Estimated by a model fitted to DFT

P31c Si3N4(10-10) on F-43m ScNiBi(110) by ML-estimated r²SCAN+rVV10 -> W_sep 2.64 J m⁻²